At the ML-DFT-r2SCAN level, the AgMnS₂ (112̄1) surface (P3̄m1) shows a surface energy γ of 0.43 J m⁻².
According to ML-DFT-r2SCAN, CuGe₂Mo₄Pd₁₄ (P4/mmm) has a shear modulus of 83 GPa.
According to ML-r2SCAN with HSE06 band edges, HfGa3 on 6H-SiC(0001) (remark: this method failed a lab check) has an n-type Schottky barrier height of 0.94 eV.
According to ML-r2SCAN+rVV10 with HSE06 band edges, I4/mmm TiAl3(101) on P2/c InTaO4(010) (remark: this method failed a lab check) has an n-type Schottky barrier height of 0.90 eV.
According to ML-DFT-r2SCAN, the dilute limit of Pd doping in selenium (Fm3̄m) has a dissolution energy from the elemental solute of -0.77 eV.
According to ML-DFT-r2SCAN, the (001) surface of La9Gd3OCl34 (C2/c) has an E_vac − E_VBM of 7.76 eV.
At the ML-r2SCAN+rVV10 level, the Mo(110)–TiAl-terminated antiperovskite-structured Ti₃AlC(001) interface (remark: this method failed a lab check) shows a work of separation W_sep of 3.86 J m⁻².
At the ML-DFT-r2SCAN level, a sulfur-site vacancy (VS) in ZnGaPS (R3m) (remark: further charges may be stable) shows a (0/-) acceptor level above the valence band of 1.97 eV.
At the ML-r2SCAN+rVV10 level, Fm-3m Pt(100) on P63/mmc MoTe2(0001) (remark: this method failed a lab check) shows a work of separation W_sep of 1.62 J m⁻².
According to an ML model of a dielectric-dependent hybrid+SOC, the junction between NaTaO₃ and CaTiO₃ (substrate: SrTiO₃(001)) (remark: this method failed a lab check) has a valence band discontinuity ΔE_v (positive if higher in NaTaO₃) of -0.38 eV.
According to ML-HSE06+SOC, the junction between GaAs₀.₂₅P₀.₇₅ and AlAs (substrate: GaAs(110)) (remark: this method failed a lab check) has a valence band discontinuity ΔE_v (positive if higher in GaAs₀.₂₅P₀.₇₅) of 0.34 eV.
According to ML-r2SCAN+U, Ga₂CrLuO₆ (R3) (remark: without LO-TO splitting) has a maximum zone-center phonon frequency (no LO-TO splitting) of 686 cm^-1.
At the ML-DFT-r2SCAN level, a-SiO₂ covered by Re₃Hf (remark: a learned potential made the glass) shows an unrelaxed W_sep of 2.36 J m⁻².
At the ML-DFT-r2SCAN level, Mg4Ni3In (Pmm2) shows a heat of formation of -0.09 eV per atom.
According to ML-DFT-r2SCAN, SrCa₂(PO₄)₂ (R3̄) has a hole mass of 5.9 mₑ.
According to ML-DFT-r2SCAN, Pd₄Pt₅Li₂ (C2/m) has an estimated band gap of 0.00 eV.